Rough figures, taken from calculations and perturbed at random.

If you need the metastable (5+/4+) charge transition level above the VBM for a niobium-for-zirconium substitution adjacent to a nitrogen-for-oxygen substitution in baddeleyite (ZrO₂) (remark: N_O–Nb_Zr(+5) may not be converged), approximate HSE gives 1.17 eV.
Entry for C on O's site in monoclinic ZrO2 (P21/c): approximate HSE metastable (-/2-) charge transition level above the VBM = about 2.5 eV.
If you need the metastable (-/2-) charge transition level above the VBM for a silicon-on-hafnium antisite defect adjacent to a phosphorus-for-silicon substitution in zircon-type HfSiO₄, approximate r²SCAN gives about 5.6 eV.
With the approximate r²SCAN functional, the metastable (6+/5+) charge transition level above the VBM for N on O's site next to a vacancy of O in HfSiO4 (I41/amd) (remark: the host may rearrange around N_O–v_O(+6); N_O–v_O(+6) may not be converged) works out to about 0.6 eV.
For the metastable (-/2-) charge transition level above the VBM of F on O's site next to interstitial F in alpha-quartz SiO2 (P3221), approximate r²SCAN yields about 5.2 eV.
The approximate PBE0 number for the metastable (+/0) charge transition level above the VBM of copper at an interstitial site in α-Al₂O₃ is about 8.28 eV.
System: a lanthanum-for-hafnium substitution adjacent to a carbon-for-oxygen substitution in m-HfO₂; functional: approximate r²SCAN; metastable (2+/+) charge transition level above the VBM: about 1.94 eV.
Modelling an oxygen-on-nitrogen antisite defect in sinoite (Si₂N₂O) with approximate r²SCAN, one finds that the metastable (-/2-) charge transition level above the VBM is 5.81 eV.
